These calculated values have been blurred a little, so none is exact

compound	space group	system	theory	remark	result
baddeleyite-type hafnium dioxide	-	In(Hf)-La(Hf) pair	approximate HSE	-	E_bind (positive = bound) for (In(Hf)–La(Hf))²⁻ formed from In(Hf)⁻ + La(Hf)⁻ 0.16 eV
ordered Hf0.5Zr0.5O2	Pc	C(O)-La(Zr) pair, atomically ordered alloy	approximate HSE	-	E_bind (positive = bound) for (C(O)–La(Zr))⁰ formed from C(O)⁺ + La(Zr)⁻ 0.77 eV
wurtzite gallium mononitride	-	Al(Ga)-Cd(Ga) pair	approximate HSE	-	E_bind (positive = bound) for n-type limit, E_F = E_c -0.14 eV
4H-carborundum	-	As(Si)-Sc(Si) pair	approximate HSE	-	E_bind (positive = bound) for (As(Si)–Sc(Si))⁺ formed from As(Si)⁺ + Sc(Si)⁰ 0.28 eV
tetragonal strontium titanium oxide	-	Mg(Ti)-V(Sr) pair	approximate HSE	sensitive to the host's soft mode; the perfect host can distort, which the reference lacks; the host may rearrange around Mg_Ti–v_Sr(0); the host may rearrange around Mg_Ti(0); the host may rearrange around v_Sr(0)	E_bind (positive = bound) for (Mg(Ti)–V(Sr))⁰ formed from Mg(Ti)⁰ + V(Sr)⁰ 0.56 eV
rock-salt magnesium monoxide	-	Al(Mg)-N(O) pair	approximate HSE	-	E_bind (positive = bound) for (Al(Mg)–N(O))⁺ formed from Al(Mg)⁺ + N(O)⁰ 0.11 eV
monoclinic zirconium oxide	P2_1/c	N(O)-Nb(Zr) pair	approximate HSE	N_O–Nb_Zr(+5) may not be converged	E_bind (positive = bound) for (N(O)–Nb(Zr))⁵⁺ formed from N(O)⁴⁺ + Nb(Zr)⁺ -0.24 eV
alpha-quartz germanium oxide	P3_121	Y(Ge)-H(i) pair	approximate HSE	Y_Ge can rearrange into a lower defect	E_bind (positive = bound) for (Y(Ge)–H(i))⁰ formed from Y(Ge)⁻ + H(i)⁺ 1.6 eV